Crystal & Symmetry & Method & Effective mass of electrons [m_0] \\
\hline
tetragonal ZrBeN$_{2}$ & I4$_{1}$/amd & ML-HSE06 with spin-orbit coupling where it matters, over all directions & 0.34 \\
Rb3Au3As2 & R-3m & ML-r²SCAN+rVV10 & 0.31 \\
scheelite-type thorium orthogermanate & - & ML-HSE06 with spin-orbit coupling where it matters, over all directions & 0.68 \\
orthorhombic Zr$_{2}$MoO$_{12}$N$_{2}$ & Pbcn & ML-DFT (r2SCAN) & 4.4 \\